Machine-learning estimates, not calculations

wurtzite GaN (space group P63mc), single W atom replacing Ga next to the V_Ga defect by ML-HSE06 (remark: shallow levels aren't counted) → CBM-referenced depth of ε(-1/-2) 0.18 eV
monoclinic ZrO2, K_i defect in the first coordination shell of the In-on-Zr substitution by ML-HSE06 (remark: shallow levels aren't counted) → +1/0 level relative to the VBM 0.4 eV
α-Al2O3, C on O's site next to Se on O's site by estimated HSE06 (remark: shallow levels aren't counted) → +4/+3 transition level relative to the CBM (downward) 6.31 eV
monoclinic HfO2, Ta at a site normally held by Hf in the first coordination shell of one Sc atom in place of a host Hf atom by estimated HSE06 (remark: shallow levels aren't counted) → 0/-1 charge-state transition energy above the VBM 4.79 eV
β-Ga2O3 (space group C2/m), Te_O-Ti_Ga pair by ML-predicted HSE06 (remark: shallow levels aren't counted) → +5/+3 level relative to the VBM 0.68 eV
diamond, Mo atom at an interstitial site, q = +2 by ML-HSE06 → migration enthalpy 3.42 eV
3C-SiC, Be on Si's site next to P on Si's site by ML-predicted HSE06 → binding energy of the 0 complex 0.57 eV
β-Si3N4 (space group P63/m), Ga_Si-P_Si pair by ML-estimated HSE06 → binding energy evaluated at the valence band's top 0.27 eV
bulk 2H-MoS2, Sc at a site normally held by Mo in the first coordination shell of the N_i defect by surrogate HSE06 (remark: shallow levels aren't counted) → transition level above valence band (-1/-2) 1.26 eV
zinc-blende GaAs, single Al atom replacing Ga adjacent to N at a site normally held by As by ML-HSE06 → Fermi-level-dependent binding energy at the valence band's top 0.27 eV